Estimated by a model fitted to DFT

- cubic diamond (C), extra Cr atom between lattice sites next to P occupying one C site: ML-estimated HSE06 energy released by the reaction P_C(+1) + Cr_i(+2) → P_C–Cr_i(+3) -1.82 eV
- HfZrO4 in Pc, Mn_i interstitial beside Sr replacing a Zr atom, an ordered alloy: ML-predicted HSE06 energy lowering upon pairing, Sr_Zr(0) + Mn_i(+4) → Sr_Zr–Mn_i(+4) 1.46 eV
- monoclinic ZrO2, substitutional Te on the O sublattice next to a Zn_Zr substitution: ML-HSE06 stabilization energy of the pair in Te_O(+6) + Zn_Zr(0) → Te_O–Zn_Zr(+6) 3.27 eV
- β-Ga2O3 in C2/m, As_O-Re_Ga pair: estimated HSE06 binding energy (positive if they attract) (As_O(0) + Re_Ga(+1) → As_O–Re_Ga(+1)) 1.4 eV
- alpha-Al2O3 in R-3c, interstitial O and the S-on-O substitution side by side: estimated HSE06 (remark: shallow levels aren't counted) thermodynamic +2/+1 level above the valence band 2.2 eV
- silicon, interstitially diffusing Ni [+1]: ML-estimated r2SCAN migration energy 0.19 eV
- SiGe, ordered as zinc blende (the real alloy is random), Sn_Ge-V_Ge complex: ML-predicted HSE06 (remark: shallow levels aren't counted) transition level above valence band (0/-1) 0.54 eV
- fluorite CeO2, Cl on O's site next to F on O's site: ML-estimated HSE06 binding energy of the +2 complex 0.13 eV
- monoclinic HfO2 in P21/c, Sc_Hf substitutional defect adjacent to one Cr atom in an interstitial position: ML-estimated HSE06 (remark: shallow levels aren't counted) +3/+2 transition level relative to the CBM (downward) 4.31 eV
- rutile GeO2, N on O's site next to interstitial F: surrogate HSE06 (remark: shallow levels aren't counted) -1/-2 thermodynamic level (from VBM) 2.66 eV
- rock-salt MgO, Fe atom at an interstitial site, q = +1: ML-predicted r2SCAN activation energy for migration 0.23 eV
- InGaZnO4 in P2/m, complex of substitutional B on the Zn sublattice and Li on the Ga site, an ordered alloy: ML-estimated HSE06 (remark: shallow levels aren't counted) +1/0 thermodynamic level (from VBM) 0.51 eV
- zircon-type HfSiO₄, interstitial vanadium diffusion, charge state +3: ML-estimated r2SCAN meta-GGA migration barrier 0.71 eV
- alpha-Ge, single P atom replacing Ge as a nearest neighbour of substitutional Ag on the Ge site: ML-HSE06 pair binding energy at total charge 0 0.87 eV
- AlN in P63mc, Pt_i in charge state +1, wurtzite: estimated r2SCAN hopping barrier for long-range diffusion 1.18 eV
- zinc-blende InP, Se on P's site next to Zr on In's site: ML-HSE06 (remark: shallow levels aren't counted) +2/0 ionization level above the VBM 1.33 eV